According to ML-DFT-r2SCAN, Cu3Hf5 (P4/mmm, no. 123) has a ΘD of 269 K.

At the ML-r2SCAN+U level, CrFeRb4O8 (Cm, no. 8) shows a Poisson's ratio σ of 0.30.

At the ML-DFT-HSE06 level, NpGdBaO6 (P222, no. 16) shows an estimated band gap with SOC of 2.7 eV.

At the ML-DFT-r2SCAN level, Bi2Hf4SbP (P-3m1, no. 164) shows a luminous transmittance T_lum for a 10 nm thin film of 27 %.

At the ML-DFT-r2SCAN level, InTi8Se2 (C2/m, no. 12) shows a lowest of the three principal unscreened plasma energies of 1.4 eV.

According to ML-DFT-r2SCAN, Na2Tc6IrO18 (C2/m) has a C44 of 69 GPa.

According to ML-r2SCANh, Ca2(CN2)Br2 (C2/m) has a volume of 21 Å³/atom.

At the ML-DFT-r2SCAN level, the V_Hf (q = 0) defect in PtHf (Fd-3m, no. 227) (Hf-rich) shows an unrelaxed E_form of 2.9 eV.

At the ML-DFT-r2SCAN level, Nb2ZrMgO8 (P2, no. 3) shows a stabilisation energy of the hole polaron of 369 meV.

At the ML-DFT-r2SCAN level, GaAuBa3 (C2/m, no. 12) shows a C44 of 9 GPa.

At the ML-DFT-r2SCAN level, La2Si3Zn2 (R3m, no. 160) shows a longitudinal elastic wave velocity (vl) of 5.1 km/s.

At the ML-DFT-r2SCAN level, Mo3Li2Na4F18 (P42/mnm, no. 136) shows an average phonon frequency of 276 1/cm.